About these data: all values are estimated by a machine-learned model of the named method and are neither calculated nor measured. Some random noise has been added.

The neutral complex binding energy for the first-neighbour pair formed by an extra O atom between lattice sites and the Si_O substitutional defect in CeO2, according to surrogate HSE06, is 3.15 eV.
Note on the Sn(100)/β-gallia-type Ga2O3(100) interface with 8.9 atoms of Zr per square nanometre (remark: not checked against measurements): work of separation (relaxed, with the impurity staying on whichever surface gives the lower energy) with surrogate r2SCAN is 1.9 J/m2.
Applied to the H interstitial at the boundary between SiGe(001) and a film of Eu (remark: an idealized interface), surrogate r2SCAN gives the solute segregation energy (energy with the dopant at its preferred interface site less that with it in the semiconductor) as -3.2 eV.
The segregation energy (energy change on moving the dopant from inside the semiconductor to its most stable interface site) for the Zr2Si/SiGe(110) heterointerface hosting one S atom in place of a host Si atom (remark: an idealized interface), according to surrogate r2SCAN, is about -3.3 eV.
In surrogate HSE06, the attachment energy (one extra neutral interstitial joining a neutral cluster, positive if bound) associated with silicon containing interstitial Zr attached to the dopant-decorated vacancy Al2V is 2.0 eV.
